Learned estimates of DFT results for real and hypothetical materials (not first-principles results):

Sr₂Pu₂Mg₂TiCl₁₄ (Imm2)
functional: ML-r²SCAN+rVV10
estimated energy band gap: 0.6 eV

Ca₄Zr₃Zn₂O₉ (P3m1), (011̄1) facet
functional: ML-r2SCAN meta-GGA
WF: 2.7 eV

AlLu/a-ZrO₂ stack
functional: ML-r2SCAN meta-GGA
remark: a learned potential made the glass; this method failed a lab check
WF_eff: 3.6 eV

Sr₃La₂ScWN₇ (P1̄)
functional: ML-r2SCAN meta-GGA
bulk modulus K: 101 GPa